# Properties predicted by machine learning (not simulated directly)

| Formula | Symmetry | Method | T_vis of a 10 nm film [%] |
|---|---|---|---|
| Y2CoPt4Ga3 | No. 174 | ML-DFT (r2SCAN) | 29.0 |
| Y2PaRh2 | No. 15 | ML-DFT (r2SCAN) | 25.2 |